Estimates for ideal, clean interfaces

compound; functional; remark; work of separation W_sep [J/m2]
Pm3̄m NdCd (111)/Pm3̄m TiIr₃ (111) interface; estimated r2SCAN+rVV10; -; 3.7
Li (110) bonded to O-terminated delafossite-type PtCoO₂ (0001); estimated r2SCAN+rVV10; this method has passed no lab check, and failed one on pairs that react; 5.2
I4̄2d MgGeAs₂ (110)/F4̄3m CdTe (110) interface; estimated r2SCAN+rVV10; -; 0.6
Ru(0001) on MoN(0001) (δ-MoN structure); estimated r2SCAN+rVV10; this method has passed no lab check, and failed one on pairs that react; 4
P4/mmm BaNb₇O₉ (001)/Fm3̄m Au (111) interface; estimated r2SCAN+rVV10; -; 1.4
Fm3̄m TaC (100)/F4̄3m CdTe (111)B interface; estimated r2SCAN+rVV10; this method failed a lab check: work of separation; 0.7
Pnma TiSi(001) on Fm-3m ZrO2(111); estimated r2SCAN+rVV10; this method failed a lab check: work of separation; 1.7
Fe (110) bonded to B-terminated aluminium diboride-type ScB₂ (0001); estimated r2SCAN+rVV10; this method has passed no lab check, and failed one on pairs that react; 5.5
Ti (0001) bonded to fluorite-type BaF₂ (110); estimated r2SCAN+rVV10; this method failed a lab check: a work of adhesion's change between two substrates; 0.9
Pbam Ti₉Se₂ (010)/Im3̄m W (110) interface; estimated r2SCAN+rVV10; -; 3.5
P63/mcm Ti5Si3(10-10) on Pm-3m Ti3InN(110); estimated r2SCAN+rVV10; -; 4.6
Fm3̄m CaSe (100)/P6₃/mmc BaAgP (101̄0) interface; estimated r2SCAN+rVV10; -; 0.5